At the ML-r2SCAN+rVV10 level, the (001) face of Hf2Ba3O7 (I4/mmm, tetragonal) (from the bulk band edges) shows an IP of 4.03 eV.
At the ML-r²SCAN level, amorphous In11Sn10Se79 (remark: a learned potential made the glass) shows a static dielectric constant ε0 of 14.0.